Machine-learning estimates, not calculations

compound	theory	remark	W_sep [J/m²]
NbB(111) on Ba3V2O8(01-15)	estimated r2SCAN+rVV10	this method failed a lab check: work of separation	1.41
LaZn5(10-10) on AgLaOS(001)	estimated r2SCAN+rVV10	this method failed a lab check: work of separation	2.18
Ag(100) on YCuS2(100)	estimated r2SCAN+rVV10	this method failed a lab check: work of separation	0.88
Sn(110) on MgV2O6(001)	estimated r2SCAN+rVV10	this method failed a lab check: work of separation	0.39
CoPt(001) on Pm(0001)	estimated r2SCAN+rVV10	-	4.35
SiO2(001) [I-42d] on ScTaO4(110)	estimated r2SCAN+rVV10	-	2.04
Pnma Ni2Si(100) on P63/mmc Tl(10-10)	estimated r2SCAN+rVV10	-	1.95
ZnSb(100) on NaLuS2(10-14)	estimated r2SCAN+rVV10	-	0.34
K3Sb(0001) on NaO(0001)	estimated r2SCAN+rVV10	-	0.58
YAg(100) on cubic SrZrO3(100)	estimated r2SCAN+rVV10	this method failed a lab check: work of separation	2.09
Pd2Ge(11-21) on Ag3Sn(001)	estimated r2SCAN+rVV10	-	2.08
SrCaGe(001) on MnTe(10-12)	estimated r2SCAN+rVV10	-	1.16
Cmcm YSi(111) on Pm-3m SmRh(100)	estimated r2SCAN+rVV10	-	3.44
Mo3Ge(100) on Zr2InN(10-10)	estimated r2SCAN+rVV10	-	2.64
Fm-3m Co(110) on Fdd2 PdF4(010)	estimated r2SCAN+rVV10	this method failed a lab check: work of separation	3.81
MnIr(101) on CoSi(111)	estimated r2SCAN+rVV10	-	3.99